Estimates for ideal, clean interfaces

compound & method & work of interfacial separation [J/m²] \\
\hline
stannite-type Cu$_{2}$CdGeTe$_{4}$(001)/tetragonal ZnGa$_{2}$Te$_{4}$(001) stack & ML-estimated r2SCAN+rVV10 & 0.7 \\
cubic TaIr$_{3}$(110)/cubic Fe(110) stack & ML-estimated r2SCAN+rVV10 & 5 \\